Throughout this document, values are a machine-learned model's estimates of what the named functional would produce, not calculations or measurements. Some random noise has been added.

Method: ML-predicted r2SCAN+rVV10; property: relaxed adhesion energy (work per area to split the interface, minimized over which surface keeps the impurity); structure: an overlayer of Ca(111) on N-terminated ε-Fe2N-structured Ta2N(11-21) with 3.9 chlorine atoms per square nanometre at the buried interface (remark: this method has passed no lab check, and failed one on pairs that react); value: 1.7 J/m2.
Checked the ML-predicted DFT (r2SCAN) work of separation (relaxed separated slabs minus the joined interface, per unit area, with the impurity on its preferred side) for the Ru(0001)/delafossite-structured PdCoO2(01-12) interface after the addition of oxygen at a coverage of 2/3 ML (remark: not checked against measurements) and got 0.4 J/m2.
Density functional theory with ML-predicted DFT (r2SCAN) puts the relaxed work of separation (cost per unit area of detaching the film, with the impurity on the more favourable face) for a film of Cu(111) on K2NiF4-structured Sr2TiO4(001) with 4.0e14 chromium atoms per square centimetre at the interface (remark: not checked against measurements) at about 1.19 J/m2.
ML-predicted DFT (r2SCAN) | the Mo(110)/TiO2-terminated cubic perovskite-structured SrTiO3(001) junction incorporating 8.2e14 atoms/cm² of oxygen (remark: not checked against measurements) | relaxed work of separation (impurity left on the energetically preferred surface) | 0.85 J/m2
[ML-predicted DFT (r2SCAN)] The relaxed film-substrate work of separation for Hf-terminated aluminium diboride-structured HfB2(0001) covered first with 10.1 atoms/nm² of sulfur and then with Ag(111) (remark: not checked against measurements) is 0.44 J/m2.
Estimated film-substrate work of separation (including relaxation, with the impurity remaining on the surface where it is more stable) for a layer of Ru(0001) on a substrate of Sr-terminated orthorhombic perovskite-structured SrSnO3(010) with fluorine at 0.40 monolayer coverage sandwiched between them (remark: not checked against measurements) (ML-predicted DFT (r2SCAN)): about 0.6 J/m2.
Note that the ML-predicted DFT (r2SCAN) interfacial work of separation (both surfaces relaxed, impurity retained by the one that binds it more strongly) for an interface holding chlorine impurities at 5.7e14 cm⁻² between NiAl(110) and antifluorite-structured Li2O(110) (remark: not checked against measurements) is 0.3 J/m2.
For the separation energy per unit area (after relaxation, impurity kept on the side that minimizes the energy) for the Tl(0001)/TaN-terminated ε-Fe2N-structured Ta2N(11-21) stack with nitrogen impurities at 4.9e14 cm⁻² between the layers (remark: this method has passed no lab check, and failed one on pairs that react), the ML-predicted r2SCAN+rVV10 value is 0.6 J/m2.
Q: What is the ML-predicted r2SCAN+rVV10 work of separation after relaxation for the NiAl(110)/C40-structured VSi2(11-21) stack with silicon at a dose of 8.6e14 cm^-2 between the layers (remark: this method has passed no lab check, and failed one on pairs that react)? A: about 2.2 J/m2.
The ML-predicted r2SCAN+rVV10 data give the interfacial work of separation for SiC(11-20) (4H type) covered first with a sheet density of 3.7e14 zirconium atoms per cm² and then with In(101) (remark: this method failed its lab check) as about 2.46 J/m2.
For the work of separation of the Sn(100)/FeB-structured TiSi(210) boundary decorated with 0.50 ML of chlorine (remark: not checked against measurements), ML-predicted DFT (r2SCAN) yields 0.19 J/m2.
ML-predicted r2SCAN+rVV10 | Ir(111) deposited over 13.0 hydrogen atoms per square nanometre on delafossite-structured PtCoO2(01-12) (remark: this method has passed no lab check, and failed one on pairs that react) | work of separation (relaxed, with the impurity staying on whichever surface gives the lower energy) | 1.4 J/m2
We report the ML-predicted DFT (r2SCAN) work of separation (relaxed separated slabs minus the joined interface, per unit area, with the impurity on its preferred side) for the Rh(111)/In2O3(0001) (corundum type) junction incorporating 1/2 ML of fluorine (remark: not checked against measurements) as about 0.89 J/m2.
Using ML-predicted DFT (r2SCAN), we find that the film-substrate work of separation (including relaxation, with the impurity remaining on the surface where it is more stable) for Zn(0001) on Ga2O3(100) (β-gallia type) with fluorine at a coverage of 0.50 ML trapped beneath the film (remark: not checked against measurements) is 0.7 J/m2.
Density functional theory with ML-predicted r2SCAN+rVV10 puts the relaxed work of separation (impurity left on the energetically preferred surface) for the Cu(111)/Sr-terminated orthorhombic perovskite-structured SrZrO3(101) interface with boron at 1/2 monolayer coverage (remark: this method failed a lab check: a work of adhesion's change between two substrates) at 2.0 J/m2.
ML-predicted DFT (r2SCAN) predicts the relaxed film-substrate work of separation for In(101) on aluminium diboride-structured ScB2(10-11) with carbon at a dose of 7.2e14 cm^-2 between them (remark: not checked against measurements) to be about 1.0 J/m2.
Going by ML-predicted r2SCAN+rVV10, the relaxed work of separation for a film of V(110) on lithium niobate-structured LiTaO3(10-10) with an amount of carbon equivalent to 0.55 ML at the interface (remark: this method failed a lab check: a work of adhesion's change between two substrates) should be 1.62 J/m2.
The entry for a layer of Rh(001) on a substrate of rutile-structured SnO2(110) with carbon impurities at 1.3e15 cm⁻² sandwiched between them (remark: not checked against measurements) records the ML-predicted DFT (r2SCAN) work of separation (relaxed, with the impurity staying on whichever surface gives the lower energy) as 1.0 J/m2.
